Surrogate-model predictions for real and hypothetical materials

Compound	Symmetry	Theory	Plasma frequency ω_p [eV]
scandium lead nitride (Sc3Pb2N2)	P-3m1, trigonal	ML-r2SCAN meta-GGA	4.63
Ti-Ni-Sn compound TiNi15Sn4	P4/mmm, tetragonal	ML-r2SCAN meta-GGA	1.83